Surrogate-model predictions

monoclinic Li2 Nd1 Pu1 S4 (space group P2/m) by ML-r2SCAN shifted to the HSE06 gap => direct absorption coefficient at 589 nm 0.3 per μm
orthorhombic Al1 Ca1 Sr1 (space group Pnma) by ML-r²SCAN => electronic DOS g(E_F) 0.88 per eV per atom